Rough figures, taken from calculations and perturbed at random

formula & symmetry & case & theory & remark & result \\
\hline
monoclinic hafnia & - & migration of the C interstitial, charge state +4 & approximate HSE06 & - & migration barrier height along [0 0 1] 0.46 eV \\
LiTaO3 & R3c & Ru migration by the interstitial mechanism, rhombohedral, charge +4, unpaired electrons: 2 & approximate r²SCAN & In r2SCAN the search met a form with two or more host atoms on other elements' sites, 1.9 eV under the path's top & migration barrier for 3D diffusion 2.83 eV \\
anatase titania & - & vacancy-mediated C diffusion on the O sublattice, charge state 0 & approximate r²SCAN & - & migration barrier height along [0 1 0] 2.22 eV \\
orthorhombic yttrium trifluoride & - & migration of the Ta interstitial, charge state +5 & approximate r²SCAN & The lowest form's or the saddle's largest moves, in the smaller cell and then in HSE06, add up to over 0.8 Å, so HSE06's value is less sure & migration barrier height along [0 1 0] 1.63 eV \\
zinc(II) oxide (ZnO) & - & migration of the Ag interstitial, charge state +1 & approximate HSE06 & - & migration energy in the (0 0 1) plane 0.32 eV \\
garnet Y3Al5O12 & - & migration of the P interstitial, charge state +5 & approximate HSE06 & - & migration barrier for 3D diffusion 3.08 eV \\
gold (Au) & - & vacancy-mediated Nb diffusion on the Au sublattice & approximate r²SCAN & - & migration barrier for 3D diffusion 1.45 eV \\
rutile germania & - & vacancy-mediated Y diffusion on the Ge sublattice, charge state -5 & approximate HSE06 & The guest and the vacancy have formal charges of one sign, so they may repel, and be kept together only by the definition & migration energy in the (1 1 0) plane 2.52 eV \\
bulk 2H-tungsten disulphide & - & migration of the As interstitial, charge state +1, unpaired electrons: 2 & approximate HSE06 & r2SCAN's barrier changed by -0.22 eV from the smaller supercell to the larger, so it may not be converged in the cell's size & migration energy in the (0 0 1) plane 0.32 eV \\
indium(III) phosphide (InP) & - & migration of the Ca interstitial, charge state +2 & approximate r²SCAN & - & migration barrier for 3D diffusion 1.49 eV \\
TaN & P-6m2 & Mo migration by the vacancy mechanism, WC-type, on Ta's site, paired with a vacancy of Ta & approximate r²SCAN & - & migration energy in the (0 0 1) plane 3.46 eV \\
ordered crystalline IGZO & - & migration of the H interstitial, charge state +1 & approximate r²SCAN & - & migration barrier height along [0 1 0] 0.59 eV \\
ZnS & F-43m & N migration by the interstitial mechanism, zinc-blende, charge +1, unpaired electrons: 2 & approximate r²SCAN & If the spin changes on the way, to 0 unpaired electrons, the barrier in r2SCAN could be as low as 1.32 eV; If the spin changes on the way, to 0 unpaired electrons, the barrier in HSE06 could be as low as 1.35 eV; In r2SCAN, in the smaller cell, this record's own spin lies at only 1.59 eV at the highest saddle of the path with 0 unpaired electrons & migration barrier for 3D diffusion 1.67 eV \\
corundum aluminum oxide & - & migration of the Sn interstitial, charge state +4 & approximate r²SCAN & 1 of the search's elastic bands or relaxations gave no result, which could hide a lower path; In r2SCAN a form with the displaced host atom further from the guest, or the host further rearranged, lies up to 0.4 eV below the lowest compact form & migration barrier for 3D diffusion 3.6 eV \\
diamond-cubic carbon & - & migration of the Sn interstitial, charge state +2 & approximate r²SCAN & r2SCAN's barrier changed by -0.55 eV from the smaller supercell to the larger, so it may not be converged in the cell's size; In r2SCAN a form with the displaced host atom further from the guest, or the host further rearranged, lies up to 0.5 eV below the lowest compact form & migration barrier for 3D diffusion 4.61 eV \\
hexagonal lanthana & - & migration of the P interstitial, charge state +5 & approximate r²SCAN & The lowest form's or the saddle's largest moves, in the smaller cell and then in HSE06, add up to over 0.8 Å, so HSE06's value is less sure & migration energy in the (0 0 1) plane 2.38 eV \\
wurtzite beryllia & - & migration of the Pd interstitial, charge state +2 & approximate r²SCAN & - & migration barrier for 3D diffusion 0.53 eV \\
magnesia (MgO) & - & vacancy-mediated Na diffusion on the Mg sublattice, charge state -3 & approximate r²SCAN & The guest and the vacancy have formal charges of one sign, so they may repel, and be kept together only by the definition & migration barrier for 3D diffusion 1.75 eV \\
hexagonal boron nitride & - & migration of the Sb interstitial, charge state -1 & approximate r²SCAN & The lowest form's or the saddle's largest moves, in the smaller cell and then in HSE06, add up to over 0.8 Å, so HSE06's value is less sure & migration energy in the (0 0 1) plane 0.07 eV \\
rock-salt tantalum monocarbide & - & vacancy-mediated Cu diffusion on the Ta sublattice & approximate r²SCAN & - & migration barrier for 3D diffusion 4.2 eV \\
GaSb & F-43m & Ag migration by the interstitial mechanism, zinc-blende, charge +1 & approximate HSE06 & - & migration barrier for 3D diffusion 0.48 eV \\